The numbers that follow are not calculations or measurements: all are machine-learned estimates of what the specified method would give. Some random noise has been added.

For bulk 2H-MoS2 containing Cu at an interstitial site and an interstitial Cu atom as nearest neighbours, the neutral complex binding energy at the surrogate HSE06 level of theory is about 0.34 eV.
For the pairwise binding energy of the nearest-neighbour configuration of substitutional Zr and the Pd interstitial in Ge (Fd-3m) (remark: all defects neutral), surrogate HSE06 yields 1.7 eV.
Going by surrogate r2SCAN, the dopant segregation energy (best interface site relative to the semiconductor interior, negative if the interface is preferred) for the ScRh3/SiGe(001) heterointerface hosting a single Ag interstitial (remark: an idealized interface) should be -1.9 eV.
With exchange and correlation described by surrogate HSE06, the complex binding energy (sum of the two neutral formation energies minus that of the neutral pair) for substitutional N on the F site immediately neighbouring Cl occupying one F site in CaF2 is about 0.53 eV.
The value we adopt for the surrogate HSE06 neutral-pair binding energy of Na substituting for Mg adjacent to an extra Cl atom between lattice sites in MgO (Fm-3m) is 1.3 eV.
If surrogate r2SCAN is used for Ni(111) on Si3N4(0001) (α-silicon nitride structure) with 7.7 Cl atoms per square nanometre where the two meet (remark: not checked against measurements), the resulting separation energy per unit area (after relaxation, impurity kept on the side that minimizes the energy) is 0.1 J/m2.
Q: What is the surrogate HSE06 neutral complex binding energy for the Hf monovacancy and a single N atom replacing O on neighbouring sites in monoclinic HfO2? A: about 2.2 eV.
In the surrogate HSE06 description of substitutional Ga on the Ge site immediately neighbouring Ag substituting for Si in SiGe, ordered as zinc blende (the real alloy is random) (remark: all defects neutral), the defect-pair binding energy is 0.4 eV.
The value we adopt for the surrogate HSE06 association energy (energy released on pairing, with all species neutral) of a defect pair in In2O3 with a single F interstitial next to Te occupying one O site is 1.39 eV.
The surrogate r2SCAN bulk-to-interface segregation energy for a substitutional As atom at the buried interface of Ca-covered SiGe(110) (remark: an idealized interface) is -0.95 eV.
[surrogate HSE06] The complex binding energy (sum of the two neutral formation energies minus that of the neutral pair) for the first-neighbour pair formed by In substituting for N and a single Cr atom replacing Si in orthorhombic Si2N2O is 1.1 eV.
Using surrogate HSE06, we find that the pair binding energy (energy of the isolated neutral defects minus that of the neutral pair) for a pair of adjacent defects in SiGe, ordered as zinc blende (the real alloy is random) comprising substitutional N on the Ge site and the Pt interstitial is 1.7 eV.
For reference, the surrogate HSE06 pairing energy (isolated neutral defects minus neutral pair, positive if bound) for Al substituting for Ga and Nb on the In sublattice on neighbouring sites in InGaAs2 (P-4m2) is 0.9 eV.
This section concerns the defect formed when the N monovacancy captures one Na atom in an interstitial position in cubic BN, whose binding energy (drop in energy from two distant neutral defects to one neutral pair) in surrogate HSE06 is 7.30 eV.
For a complex of a single Co atom replacing Si and interstitial W at nearest-neighbour separation in SiGe, we find the surrogate HSE06 neutral-state binding energy to be about 2.5 eV.
The short answer is that the surrogate HSE06 defect-defect binding energy for SiGe (F-43m) with one Hf atom in place of a host Si atom sitting right next to the Re-on-Ge substitution (remark: all defects neutral) is 1.2 eV.
The segregation energy per atom (most stable interface position minus a position inside the semiconductor) obtained with surrogate r2SCAN for an extra Mn atom between lattice sites at the Zr2Si/SiGe(110) interface (remark: an idealized interface) is about -1.84 eV.
The entry for one In atom in place of a host Si atom at the amorphous Dy2O3/SiGe(001) interface (remark: an idealized interface; a learned potential made the glass) records the surrogate r2SCAN segregation energy (final minus initial energy as the dopant leaves the semiconductor interior for the best interface site) as about -0.3 eV.
